Approximate values from a learned model for materials that may not exist.

According to ML-r2SCAN+rVV10, S-H-N glass (15 at.% H and 15 at.% N, balance S, density 2.395 g/cm³) (remark: a learned potential made the glass) has a formation energy per atom (E_form) of 0.14 eV/atom.
At the ML-DFT-r2SCAN level, amorphous W73P27 (remark: a learned potential made the glass) shows a formation energy per atom (E_form) of 0.11 eV/atom.
At the ML-r2SCAN+rVV10 level, amorphous Sr34Se62S4 (remark: a learned potential made the glass) shows a formation energy per atom (E_form) of -1.21 eV/atom.
According to ML-DFT-r2SCAN, glassy Fe-B-Hf-Ti (13 at.% B, 7 at.% Hf and 6 at.% Ti, balance Fe) (remark: a learned potential made the glass) has a formation energy per atom (E_form) of 0.02 eV/atom.
At the ML-DFT-r2SCAN level, amorphous Ta62Co28Nb10 (remark: a learned potential made the glass) shows a formation energy per atom (E_form) of 0.08 eV/atom.
At the ML-r2SCAN+rVV10 level, titanium zirconium tantalum lanthanum oxide glass (Ti0.38Zr0.28Ta0.23La0.11O2.06) (remark: a learned potential made the glass) shows a formation energy per atom (E_form) of -3.40 eV/atom.
At the ML-r2SCAN+rVV10 level, Ge-P-Te glass (26 at.% P and 22 at.% Te, balance Ge) (remark: a learned potential made the glass) shows a formation energy per atom (E_form) of 0.13 eV/atom.
According to ML-r2SCAN+rVV10, amorphous Ca70Ti20La10 oxide (remark: a learned potential made the glass) has a formation energy per atom (E_form) of -3.26 eV/atom.
According to ML-r2SCAN+rVV10, H-Cu glass (46 at.% Cu, balance H, density 1.738 g/cm³) (remark: a learned potential made the glass) has a formation energy per atom (E_form) of 0.17 eV/atom.
At the ML-r2SCAN+rVV10 level, amorphous Si67P13La12Ca8 oxide (remark: a learned potential made the glass) shows a formation energy per atom (E_form) of -3.02 eV/atom.
At the ML-r2SCAN+rVV10 level, In-Te-Hf-Al glass (26 at.% Te, 19 at.% Hf and 14 at.% Al, balance In) (remark: a learned potential made the glass) shows a formation energy per atom (E_form) of -0.24 eV/atom.
According to ML-r2SCAN+rVV10, aluminum lithium boron oxide glass (Al0.48Li0.35B0.17O1.15) (remark: a learned potential made the glass) has a formation energy per atom (E_form) of -2.88 eV/atom.
According to ML-r2SCAN+rVV10, amorphous Ti53Ta28Ga19 oxide (remark: a learned potential made the glass) has a formation energy per atom (E_form) of -3.00 eV/atom.
At the ML-r2SCAN+rVV10 level, amorphous Si38Bi35B27 oxide (remark: a learned potential made the glass) shows a formation energy per atom (E_form) of -2.30 eV/atom.
According to ML-r2SCAN+rVV10, tantalum silicon oxide glass (Ta0.57Si0.43O2.285) (remark: a learned potential made the glass) has a formation energy per atom (E_form) of -2.99 eV/atom.
At the ML-r2SCAN+rVV10 level, amorphous B53Si37Zr10 oxide (remark: a learned potential made the glass) shows a formation energy per atom (E_form) of -2.80 eV/atom.
According to ML-r2SCAN+rVV10, gallium tin zinc indium oxide glass (Ga0.36Sn0.25Zn0.23In0.16O1.51) (remark: a learned potential made the glass) has a formation energy per atom (E_form) of -1.81 eV/atom.
According to ML-r2SCAN+rVV10, amorphous Zr55Si32Sr13 oxide (remark: a learned potential made the glass) has a formation energy per atom (E_form) of -3.41 eV/atom.
At the ML-r2SCAN+rVV10 level, amorphous N70Te30 oxynitride with 48% N (remark: a learned potential made the glass) shows a formation energy per atom (E_form) of -0.61 eV/atom.
At the ML-r2SCAN+rVV10 level, (Hf0.89Si0.11)O2 glass (remark: a learned potential made the glass) shows a formation energy per atom (E_form) of -3.65 eV/atom.
According to ML-r2SCAN+rVV10, Si-Ba-Ti-O glass (cation ratio Si:Ba:Ti = 76:21:3) (remark: a learned potential made the glass) has a formation energy per atom (E_form) of -3.08 eV/atom.
According to ML-r2SCAN+rVV10, amorphous Ta56N44 at 2.230 g/cm³ (remark: a learned potential made the glass) has a formation energy per atom (E_form) of -0.87 eV/atom.
According to ML-r2SCAN+rVV10, S-As-Ga glass (20 at.% As and 15 at.% Ga, balance S) (remark: a learned potential made the glass) has a formation energy per atom (E_form) of -0.25 eV/atom.
At the ML-r2SCAN+rVV10 level, zirconium zinc oxide glass (Zr0.62Zn0.38O1.62) (remark: a learned potential made the glass) shows a formation energy per atom (E_form) of -3.06 eV/atom.